Machine-learning estimates, not calculations

With estimated r²SCAN+rVV10, we obtain for the tetragonal ZrAl$_{3}$ (001)/rutile-type RuO$_{2}$ (110) interface an ideal work of separation of 3.7 J/m^2. Calculations on Be(0001) on B-ended ReB2(0001) (rhenium diboride structure) with estimated r²SCAN+rVV10 (remark: this method has passed no lab check, and failed one on pairs that react) yield an ideal work of separation of 2.1 J/m^2. With estimated r²SCAN+rVV10, we obtain for the cubic TbHg (111)/cubic Mg$_{2}$Ge (110) interface (remark: this method failed a lab check: work of separation) an ideal work of separation of 1.7 J/m^2. With estimated r²SCAN+rVV10, we obtain for the monoclinic Ni$_{3}$Sn$_{4}$ (001)/hexagonal VP (10-10) interface an ideal work of separation of 1.9 J/m^2. With estimated r²SCAN+rVV10, we obtain for the α-Li$_{3}$N (10-10)/spinel MgSc$_{2}$S$_{4}$ (110) interface an ideal work of separation of 1.4 J/m^2. With estimated r²SCAN+rVV10, we obtain for the L12 ThRh$_{3}$ (111)/orthorhombic RuP$_{2}$ (010) interface (remark: this method failed a lab check: work of separation) an ideal work of separation of 4.2 J/m^2. With estimated r²SCAN+rVV10, we obtain for the tetragonal CuAl$_{2}$ (110)/CuAu-I-type MnPt (101) interface an ideal work of separation of 3.3 J/m^2. Calculations on the cubic SrPd$_{2}$ (111)/hexagonal Zr$_{3}$Al$_{3}$C$_{5}$ (0001) interface with estimated r²SCAN+rVV10 yield an ideal work of separation of 2.4 J/m^2. Calculations on P63/mmc Zr(10-10) on Pm-3m SrMg(100) with estimated r²SCAN+rVV10 yield an ideal work of separation of 2 J/m^2. With estimated r²SCAN+rVV10, we obtain for the orthorhombic Ag$_{2}$GeO$_{3}$ (011)/cubic ScPtSb (110) interface an ideal work of separation of 2.2 J/m^2. With estimated r²SCAN+rVV10, we obtain for the tetragonal ZrAl$_{3}$ (001)/orthorhombic SrSnO$_{3}$ (001) interface (remark: this method failed a lab check: work of separation) an ideal work of separation of 2.8 J/m^2. With estimated r²SCAN+rVV10, we obtain for Nb (110) on a NiGe (111) substrate (remark: this method has passed no lab check, and failed one on pairs that react) an ideal work of separation of 3.7 J/m^2. With estimated r²SCAN+rVV10, we obtain for the tetragonal Zr$_{3}$Te (100)/ferroelectric orthorhombic HfO$_{2}$ (100) interface (remark: this method failed a lab check: work of separation) an ideal work of separation of 1.7 J/m^2. With estimated r²SCAN+rVV10, we obtain for the trigonal B$_{2}$O$_{3}$ (01-11)/hexagonal SrAgP (10-14) interface an ideal work of separation of 0.7 J/m^2. Calculations on the γ-Sr$_{2}$GeSe$_{4}$ (100)/cubic Y$_{2}$Ti$_{2}$O$_{7}$ (110) interface with estimated r²SCAN+rVV10 yield an ideal work of separation of 0.8 J/m^2. Calculations on the tetragonal VNi$_{3}$ (112)/tetragonal CuInS$_{2}$ (101) interface with estimated r²SCAN+rVV10 (remark: this method failed a lab check: work of separation) yield an ideal work of separation of 2.5 J/m^2. With estimated r²SCAN+rVV10, we obtain for the NaCl-type NdS (100)/β-BaCu$_{4}$S$_{3}$ (010) interface (remark: this method failed a lab check: work of separation) an ideal work of separation of 0.8 J/m^2. With estimated r²SCAN+rVV10, we obtain for P42/mnm IrO2(100) on Fm-3m TaN(100) an ideal work of separation of 4.4 J/m^2. With estimated r²SCAN+rVV10, we obtain for Fd-3m ScNi2(110) on P63/mmc Ta2GaC(0001) an ideal work of separation of 4.9 J/m^2. Calculations on the half-Heusler TmNiSb (110)/cubic C (111) interface with estimated r²SCAN+rVV10 yield an ideal work of separation of 3.2 J/m^2. With estimated r²SCAN+rVV10, we obtain for I41/amd Sn(101) on Fd-3m Si(111) (remark: this method failed a lab check: work of separation) an ideal work of separation of 2 J/m^2. With estimated r²SCAN+rVV10, we obtain for Pm-3m MgAu(111) on R-3 ZnTiO3(0001) (remark: this method failed a lab check: work of separation) an ideal work of separation of 1.9 J/m^2. With estimated r²SCAN+rVV10, we obtain for the trigonal MgBr$_{2}$ (0001)/scheelite-type CaZnF$_{4}$ (112) interface an ideal work of separation of 0.2 J/m^2. With estimated r²SCAN+rVV10, we obtain for Hf (0001) on a LiCl (110) substrate (remark: this method failed a lab check: a work of adhesion's change between two substrates) an ideal work of separation of 0.8 J/m^2.